Estimates, from a fitted model

Columns: ML-estimated formation enthalpy [eV per atom]; ML-estimated average volume per atom [Å³]; ML-estimated thermal conductivity [W/(m K)]; ML-estimated melting point [kelvin]
triclinic K4Sb9Pd9 [P-1] is -0.52 24.4 20.9 1042
orthorhombic Mn2Te2O9 [Fdd2] is -1.5 11.62 5.2 1282
NiHF is -1.1 8.11 14.1 774
Tl2Fe is 0.24 21.2 7.9 759